PbVO(P2O7) (space group P212121)
functional: ML-hybrid DFT (HSE06)
predicted Eg: 3.52 eV

Nb5Sb4 deposited on GaN (000-1)
functional: ML-r²SCAN with HSE06 band edges
remark: this method failed a lab check
Schottky barrier Φn: 0.74 eV

K4ZnSb2 (space group R-3m, #166), native Zn interstitial, in the growth that favours it most
functional: ML-r²SCAN+rVV10 with HSE06 band edges
remark: further charges may be stable
formation energy (EF = Eg/2): 1.17 eV

Cs2CdGeCl6 (space group Fm-3m), (100) surface
functional: ML-r²SCAN+rVV10
E_vac − E_VBM: 5.17 eV

GdSi deposited on 6H-SiC (0001)
functional: ML-DFT (r2SCAN)
specific interfacial energy: 1.95 J m⁻²

SrNb2CN2 (space group P63/mmc)
functional: ML-DFT (r2SCAN)
predicted Eg: 0.00 eV

La2U2F7 (space group Fd-3m)
functional: ML-hybrid DFT (HSE06)
predicted Eg: 0.00 eV

YOF (yttrium oxide fluoride) (space group R-3m, #166), native Y interstitial, in the growth that favours it most
functional: ML-r²SCAN with HSE06 band edges
remark: further charges may be stable
formation energy (EF = Eg/2): 0.94 eV

MgPa8(PO4)12 (space group P1, #1)
functional: ML-hybrid DFT (HSE06)
predicted Eg: 1.62 eV

NbPaO5 (space group C2, #5)
functional: ML-hybrid DFT (HSE06)
predicted Eg: 4.18 eV

NaSbO3/YLuO3 heterostructure, coherently strained to (001)-oriented NaNbO3
functional: an ML model of a dielectric-dependent hybrid+SOC
remark: this method failed a lab check
band offset VBM(NaSbO3) − VBM(YLuO3): -1.42 eV

TaNb2Mo2 (space group Pbcn, #60)
functional: ML-DFT (r2SCAN)
incompressibility: 219 GPa